ML-r²SCAN predicts that Fe<sub>14</sub>CoGa in Cmmm, #65 has a plasma frequency of 5.00 eV.